Values estimated by a neural network for known or invented materials (not calculations)

Formula  Symmetry  Case  Method  Remark  Result
Ba9In6B2WO24  P-1, #2  -  ML-HSE06  -  estimated band gap 3.68 eV
Mg2InSbSe2  Pmn21, #31  (010)-oriented surface  ML-r²SCAN+rVV10  -  ionization potential 5.03 eV
Na9Np6Sb3O28  P1, #1  -  ML-r2SCAN  without LO-TO splitting  highest zone-center phonon 809 cm-1
β-(AlxGa1−x)2O3 (x = 0.75)/β-AlGaO3, pseudomorphic on β-Al0.5In0.25Ga1.25O3(010)  -  -  an ML model of a dielectric-dependent hybrid + spin-orbit coupling  this method failed a lab check  hole barrier from the first layer into the second -0.13 eV
amorphous W42Si30Ti28 oxide  -  -  ML-r²SCAN+rVV10  a learned potential made the glass  formation energy -2.66 eV/atom
Y2PtAu  P4/nbm  -  ML-r2SCAN  -  formation energy -1.10 eV/atom
YTaC2  Pnma, #62  (100)-oriented surface  ML-r2SCAN  -  work function 3.58 eV
Fm-3m PbSe(100) on Pm-3m PdCu3(110)  -  -  ML-r²SCAN+rVV10  this method failed a lab check  work of separation 1.70 J/m²
Hg4In5Se  R-3m, #166  -  ML-r²SCAN+rVV10  -  bulk modulus 46.9 GPa
Ti2N/AlGaSb2(001)  -  -  ML-r2SCAN  -  interface energy 1.04 J/m²
amorphous SiO2/HfO2 with an oxide layer of 50% Cs and 50% Ta  -  -  ML-r2SCAN  a learned potential made the glass; this method failed a lab check; the HfO2 is largely crystalline  threshold shift -1.194 V
CoPtGa2Te6  P-31m  -  ML-r²SCAN+rVV10  -  shear modulus 19.8 GPa